# Properties predicted by machine learning for known or invented materials

[ML-r2SCAN] Ag2 Au1 Bi1 S4 in Pmn2_1: hole effective mass = 0.86 m_0